Approximate values from a learned model for possibly hypothetical materials:

When La2SnGe2 (space group P4/mbm) is calculated with ML-DFT (r2SCAN), the C12 is 52 GPa. We ran ML-DFT (r2SCAN) on Zn3MnSe2O2 (space group #35) and found that its predicted volume deformation potential of the band gap aV is -2.09 eV. When BaSi7N10 (space group #1) is calculated with ML-r2SCAN with spin–orbit coupling, the valence-band spin-splitting energy is 0.34 meV. When LiGe (space group #36) is calculated with ML-DFT (r2SCAN), the C66 is 29.0 GPa. We ran ML-DFT (r2SCAN) on La2ZnGe2 (space group #12) and found that its plasma frequency along the direction where it is highest is 1.66 eV. We ran ML-DFT (r2SCAN) on Y4MgPd (space group #216) and found that its ε2^inter(0.5 eV) is 72. We ran ML-r2SCAN+rVV10 on BiCuS2 (001) deposited on YPd3 (100), lattice match 2 and found that its shortest interatomic distance across the interface is 2.37 Å. We ran ML-r2SCAN+rVV10 on GaBiIr3S9 (space group C2/m) and found that its C11 is 158 GPa. We ran ML-DFT (r2SCAN) on ScPt7 (space group #225) and found that its ν is 0.365. We ran ML-DFT (r2SCAN) on VCoB4 (space group #191) and found that its ε2^inter(3 eV) is 13.6. We ran ML-DFT (r2SCAN) on MoTh2N4 (space group #139) and found that its magnetization M is 0.000 μB per atom. When the (001) surface of Sr6FeCuOsSe3O17 (space group P-1) is calculated with ML-r2SCAN+U, the energy of occupied surface states above the valence band maximum is 0.180 eV.